Neural-network predictions for real and hypothetical materials (not first-principles results).

[ML-r2SCAN+U] ScV2O6 (space group Pc): modulus of rigidity (G) = 71 GPa
[ML-r2SCAN+rVV10 with HSE06 band edges] Ge₂P₂S₆ (space group Pc), v_S center (remark: further charges may be stable): charge-state transition level (1+/0) referenced to the VBM = 0.3 eV
[ML-r2SCAN] PtSb (space group Cmcm), neutral v_Pt center, Pt-rich: defect formation enthalpy ΔHf = 0.6 eV
[ML-r2SCAN with HSE06 band edges] kotoite (Mg₃(BO₃)₂), Ag_Mg center, in the growth that favours it most (remark: further charges may be stable): defect formation energy with EF halfway between the VBM and CBM = 1.2 eV
[ML-r2SCAN] Ta₄WC₅ (space group I4/m): resistivity ρ at 300 K = 30 uOhm cm
[ML-r2SCAN] IrRuGa₂(111) surface (space group P4/mmm): electron work function = 4.9 eV
[ML-r2SCAN] Rb₂CeNi₃S₆ (space group Fmmm): me* = 6 m_e
[ML-r2SCAN] amorphous Sn61Zr26Zn13 oxide (remark: a learned potential made the glass): static relative permittivity = 16
[an ML model of a dielectric-dependent hybrid with spin–orbit coupling] KTaO3/AgTaO3 on SrHf0.5Ge0.5O3(001) (remark: this method failed a lab check): Ec(AgTaO₃) - Ec(KTaO₃) = 0.2 eV
[ML-r2SCAN] Ni2Pt (space group P21/m): heat of formation = -0.1 eV per atom
[ML-r2SCAN+rVV10] Li₂TbScSe₄ (space group Cm): modulus of rigidity (G) = 32 GPa
[ML-r2SCAN+U] SmBi₂O₅ (space group Pbam): me* = 1.1 m_e